Rough figures, taken from calculations and perturbed at random.

In the case of the Ga–H complex (Ga_Sn–Hᵢ) in rutile stannic oxide (P4₂/mnm, tetragonal), the binding energy (positive if they attract) (between neutral defects) from approximate HSE06 is 2.71 eV.
The entry for interfacial Zn occupying Al or Ga lattice sites in the AlAs/GaAs(001) heterostructure (1.56 x 10^14 cm^-2) records the approximate r²SCAN segregation energy (from the interior of AlAs) as -0.19 eV.
According to approximate HSE06, the binding energy (positive if they attract) (Al_B(0) + Al_B(0) + h⁺ → Al_B–Al_B(+1)) for the Al–Al complex (Al_B–Al_B) in h-boron nitride equals about 0.60 eV.
The predicted top of the highest hop in which the guest moves for vacancy-assisted diffusion of substitutional F on O sites in germania (P3₁21, trigonal, α-quartz, q = +1), using approximate HSE06, is 2.09 eV.
Property: valence band offset (Al0.25Ga0.75As less GaAs); system: the interface of Al0.25Ga0.75As on GaAs(001); approximate HSE06 value: -0.03 eV.
Property: conduction offset (film less substrate); system: the cubic CdS(100)/tetragonal CsN₃(112) heterojunction; approximate r2SCAN+rVV10 with HSE06 band edges value: about -3.04 eV.
Going by approximate r2SCAN+rVV10 with HSE06 band edges, the electron barrier for Cd(0001) on ZnO(10−10) should be about -0.17 eV.
Q: What is the approximate r²SCAN unrelaxed work of separation for a crystalline Ti₃YN₄ electrode on a-HfO₂, with 4.5 interfacial O atoms per nm² (remark: a learned potential made the glass)? A: about 5.03 J/m².
